{"compound": "Co3In electrode on a-HfSiO4", "method": "ML-r²SCAN", "remark": "a learned potential made the glass", "unrelaxed work of separation [J/m²]": 0.34}
{"compound": "crystalline TiYN2 electrode on a-ZrO2, with 4.5 O/nm² at the interface", "method": "ML-r²SCAN", "remark": "a learned potential made the glass", "unrelaxed work of separation [J/m²]": 4.92}
{"compound": "crystalline V3Mo electrode on a-Al2O3, with 2 O/nm² at the interface", "method": "ML-r²SCAN", "remark": "a learned potential made the glass", "unrelaxed work of separation [J/m²]": 2.71}
{"compound": "HfSi electrode on a-ZrO2", "method": "ML-r²SCAN", "remark": "a learned potential made the glass", "unrelaxed work of separation [J/m²]": 2.73}
{"compound": "Ca3W electrode on a-SiO2", "method": "ML-r²SCAN", "remark": "a learned potential made the glass", "unrelaxed work of separation [J/m²]": 3.11}
{"compound": "SbW on amorphous Al2O3", "method": "ML-r²SCAN", "remark": "a learned potential made the glass", "unrelaxed work of separation [J/m²]": 0.19}
{"compound": "Rh3Be electrode on a-ZrO2", "method": "ML-r²SCAN", "remark": "a learned potential made the glass", "unrelaxed work of separation [J/m²]": 2.24}
{"compound": "crystalline NbTaC2 electrode on a-Al2O3, with 7 O/nm² at the interface", "method": "ML-r²SCAN", "remark": "a learned potential made the glass", "unrelaxed work of separation [J/m²]": 1.72}
{"compound": "crystalline HfAlN2 on amorphous Al2O3", "method": "ML-r²SCAN", "remark": "a learned potential made the glass", "unrelaxed work of separation [J/m²]": 2.59}
{"compound": "Ni3Mn on amorphous SiO2", "method": "ML-r²SCAN", "remark": "a learned potential made the glass", "unrelaxed work of separation [J/m²]": 0.82}
{"compound": "crystalline Hf3WC4 electrode on a-ZrO2, with 7 O/nm² at the interface", "method": "ML-r²SCAN", "remark": "a learned potential made the glass", "unrelaxed work of separation [J/m²]": 3.24}
{"compound": "Zn3Sb electrode on a-ZrO2", "method": "ML-r²SCAN", "remark": "a learned potential made the glass", "unrelaxed work of separation [J/m²]": 0.79}
{"compound": "largely disordered Ni3Zr electrode on a-Al2O3, with 2 O/nm² at the interface", "method": "ML-r²SCAN", "remark": "a learned potential made the glass", "unrelaxed work of separation [J/m²]": 3.29}
{"compound": "crystalline Ti3PbC4 on amorphous HfO2 with 7 O/nm² between them", "method": "ML-r²SCAN", "remark": "a learned potential made the glass", "unrelaxed work of separation [J/m²]": 3.13}
{"compound": "crystalline Zr3ScC4 on amorphous ZrO2", "method": "ML-r²SCAN", "remark": "a learned potential made the glass", "unrelaxed work of separation [J/m²]": 4.04}
{"compound": "crystalline Hf3W electrode on a-HfO2, with 7 O/nm² at the interface", "method": "ML-r²SCAN", "remark": "a learned potential made the glass", "unrelaxed work of separation [J/m²]": 3.02}
{"compound": "Ni3Ir electrode on a-HfSiO4", "method": "ML-r²SCAN", "remark": "a learned potential made the glass", "unrelaxed work of separation [J/m²]": 1.13}
{"compound": "Nb3Co electrode on a-ZrO2", "method": "ML-r²SCAN", "remark": "a learned potential made the glass", "unrelaxed work of separation [J/m²]": 3.30}
{"compound": "Sr3Si electrode on a-ZrO2", "method": "ML-r²SCAN", "remark": "a learned potential made the glass", "unrelaxed work of separation [J/m²]": 2.99}
{"compound": "Cr3Al electrode on a-HfO2", "method": "ML-r²SCAN", "remark": "a learned potential made the glass", "unrelaxed work of separation [J/m²]": 2.40}
{"compound": "crystalline ScTaN2 on amorphous HfO2", "method": "ML-r²SCAN", "remark": "a learned potential made the glass", "unrelaxed work of separation [J/m²]": 2.25}
{"compound": "AlZr electrode on a-ZrO2, with 7 O/nm² at the interface", "method": "ML-r²SCAN", "remark": "a learned potential made the glass", "unrelaxed work of separation [J/m²]": 3.11}
{"compound": "crystalline CoN on amorphous HfO2", "method": "ML-r²SCAN", "remark": "a learned potential made the glass", "unrelaxed work of separation [J/m²]": 1.73}
{"compound": "Ru3Zr on amorphous HfO2", "method": "ML-r²SCAN", "remark": "a learned potential made the glass", "unrelaxed work of separation [J/m²]": 2.96}